Estimated by a model fitted to DFT

When Zr_i, q = 0 in θ-Al2O3 is calculated with ML-estimated r2SCAN, the migration energy is 0.78 eV.
When Mn_In–V_In pair [-3] in InP in F-43m (zinc-blende) is calculated with ML-predicted r2SCAN, the long-range migration barrier is 1.74 eV.
We ran ML-predicted r2SCAN on the Lu_Si-V_Si pair in the +3 charge state in SiC (3C) and found that its long-range migration barrier is 5.72 eV.
When Ag on interstitial sites in charge state +2 in hexagonal La2O3 is calculated with ML-r2SCAN, the migration barrier is 1.14 eV.
When vacancy-mediated Te diffusion in Sc2O3 in Ia-3 (bixbyite, on O's site, paired with a vacancy of O, charge +2) is calculated with surrogate HSE06, the activation energy for migration is 2.54 eV.
When vacancy-mediated Fe_Mg (V_Mg partner), q = -1 in rock-salt MgO is calculated with ML-estimated r2SCAN, the diffusion barrier is 2.23 eV.
When diffusing Mn interstitials [+3] in AlN (wurtzite) is calculated with ML-estimated r2SCAN, the energy barrier for diffusion (excluding formation) is 2.25 eV.
We ran ML-predicted r2SCAN on diffusing Ti interstitials carrying total charge 0 in wurtzite ZnO and found that its migration barrier is 1.17 eV.
We ran surrogate r2SCAN on Cr_int [+2] in rutile TiO2 and found that its migration barrier is 1.6 eV.
When copper migration by the interstitial mechanism in SiO2 in P3221 (α-quartz, charge +2) is calculated with ML-estimated HSE06, the migration barrier is 0.1 eV.
We ran ML-predicted r2SCAN on Cr(i) [0] in HfZrO4 in Pc (ordered ferroelectric) and found that its activation energy for migration is 1.92 eV.
We ran ML-estimated r2SCAN on interstitial Ca in the +2 charge state in GeO2 in P42/mnm (rutile) and found that its hopping barrier for long-range diffusion is 0.43 eV.